Estimated by a model fitted to DFT

{"compound": "Sb₂Te₂Se (0001) with a Mo₃Te₄ (10-11) overlayer", "method": "estimated r²SCAN+rVV10", "remark": "this method failed a lab check: work of separation", "work of separation per unit area [J/m^2]": 0.28}
{"compound": "manganese selenide (100) with a Nb₃Au (100) overlayer", "method": "estimated r²SCAN+rVV10", "remark": "this method failed a lab check: work of separation", "work of separation per unit area [J/m^2]": 2.25}
{"compound": "Pm-3m HfRu(100) on I4/mmm Bi2O2Se(112)", "method": "estimated r²SCAN+rVV10", "remark": "this method failed a lab check: work of separation", "work of separation per unit area [J/m^2]": 3.72}
{"compound": "hexagonal niobium nitride (10-10) with a dimolybdenum nitride (100) overlayer", "method": "estimated r²SCAN+rVV10", "work of separation per unit area [J/m^2]": 4.09}
{"compound": "NiMnSb (111) with a titanium diantimonide (112) overlayer", "method": "estimated r²SCAN+rVV10", "work of separation per unit area [J/m^2]": 2.36}
{"compound": "potassium peroxide (110) with a silver thiophosphate (010) overlayer", "method": "estimated r²SCAN+rVV10", "work of separation per unit area [J/m^2]": 0.69}
{"compound": "P63/mmc V2AlC(0001) on I4/mcm Ta2Ni(101)", "method": "estimated r²SCAN+rVV10", "work of separation per unit area [J/m^2]": 5.18}
{"compound": "cerium (001) on YLF (112)", "method": "estimated r²SCAN+rVV10", "remark": "this method failed a lab check: a work of adhesion's change between two substrates", "interface separation energy [J/m^2]": 0.79}
{"compound": "potassium bromide (110) with a silver gallium telluride (101) overlayer", "method": "estimated r²SCAN+rVV10", "work of separation per unit area [J/m^2]": 0.24}
{"compound": "beryllium telluride (110) with a silver tetrafluoroaurate (110) overlayer", "method": "estimated r²SCAN+rVV10", "work of separation per unit area [J/m^2]": 0.82}
{"compound": "Ag₂BaS₂ (0001) with a SrSn (010) overlayer", "method": "estimated r²SCAN+rVV10", "remark": "this method failed a lab check: work of separation", "work of separation per unit area [J/m^2]": 1.15}
{"compound": "Nb₅Ge₃ (110) with a silver (110) overlayer", "method": "estimated r²SCAN+rVV10", "work of separation per unit area [J/m^2]": 2.54}
{"compound": "Fm-3m NaI(100) on I4/mmm Ba2PbO4(110)", "method": "estimated r²SCAN+rVV10", "work of separation per unit area [J/m^2]": 0.5}
{"compound": "beryllium oxide (11-20) with a PtSn₂ (110) overlayer", "method": "estimated r²SCAN+rVV10", "remark": "this method failed a lab check: work of separation", "work of separation per unit area [J/m^2]": 0.34}
{"compound": "mercury polonide (110) with a hafnium digermanide (001) overlayer", "method": "estimated r²SCAN+rVV10", "work of separation per unit area [J/m^2]": 1.26}
{"compound": "Cmcm Zr3AlN(001) on Fd-3m C(111)", "method": "estimated r²SCAN+rVV10", "remark": "this method failed a lab check: work of separation", "work of separation per unit area [J/m^2]": 5.24}
{"compound": "pentaniobium trisilicide (110) with a VNi₃ (001) overlayer", "method": "estimated r²SCAN+rVV10", "work of separation per unit area [J/m^2]": 4.82}
{"compound": "Ba₂BiSbO₆ (01-12) with a Co₂Al₉ (001) overlayer", "method": "estimated r²SCAN+rVV10", "remark": "this method failed a lab check: work of separation", "work of separation per unit area [J/m^2]": 1.43}
{"compound": "Si₃Ge (110) [diamond structure (100)] with a barium peroxide (001) overlayer", "method": "estimated r²SCAN+rVV10", "work of separation per unit area [J/m^2]": 2.28}
{"compound": "P63/mmc Ta4AlC3(0001) on Fm-3m CaSe(100)", "method": "estimated r²SCAN+rVV10", "remark": "this method failed a lab check: work of separation", "work of separation per unit area [J/m^2]": 1.16}
{"compound": "P-4m2 InGaP2(100) [zincblende (110)] on Fdd2 Sr3As4(110)", "method": "estimated r²SCAN+rVV10", "work of separation per unit area [J/m^2]": 0.87}
{"compound": "Ni₂In₃ (01-11) with a gold (111) overlayer", "method": "estimated r²SCAN+rVV10", "work of separation per unit area [J/m^2]": 2.14}
{"compound": "Pm-3m Pd3Sn(111) on P-6m2 WC(10-11)", "method": "estimated r²SCAN+rVV10", "work of separation per unit area [J/m^2]": 3.45}
{"compound": "calcium molybdate (001) with a gold (100) overlayer", "method": "estimated r²SCAN+rVV10", "remark": "this method failed a lab check: work of separation", "work of separation per unit area [J/m^2]": 0.53}